formula & space group & method & result \\
\hline
In0.25Ga0.75As0.1875Sb0.8125/InAs on GaSb(001) & - & ML-HSE06 with spin–orbit coupling & predicted band gap of InAs 0.254 eV \\
Sr7Al5In5 & P-6m2 & ML-DFT-r2SCAN & ρλ along the worst axis 59 ×10⁻¹⁶ Ω m² \\